At the ML-r2SCAN meta-GGA level, Pd4CuAlAs (P4/mmm) shows an elastic constant (C13) of 145 GPa.
At the ML-r2SCAN+U level, CeSb3O9 (C2/m) shows an elastic constant (C13) of 98 GPa.
According to ML-r2SCAN+rVV10, Nb4Se3 (#166) has an elastic constant (C13) of 42 GPa.
According to ML-r2SCAN meta-GGA, Sc8S (#189) has an elastic constant (C13) of 36 GPa.
At the ML-r2SCAN meta-GGA level, Gd6In4FeNi (#123) shows an elastic constant (C13) of 53 GPa.
According to ML-r2SCAN meta-GGA, La3Ir4Ru4 (#71) has an elastic constant (C13) of 137 GPa.
At the ML-r2SCAN meta-GGA level, scandium oxychloride (ScOCl) (#129) shows an elastic constant (C13) of 20 GPa.
At the ML-r2SCAN meta-GGA level, La2Ru2Si3B4 (#69) shows an elastic constant (C13) of 91 GPa.
According to ML-r2SCAN meta-GGA, Ti3HfN (#63) has an elastic constant (C13) of 94 GPa.
According to ML-r2SCAN meta-GGA, Ti4CuAl3 (#123) has an elastic constant (C13) of 96 GPa.
At the ML-r2SCAN+U level, Zn3Mn2O7 (I4/mmm) shows an elastic constant (C13) of 142 GPa.
According to ML-r2SCAN meta-GGA, CoNi3As4 (#6) has an elastic constant (C13) of 102 GPa.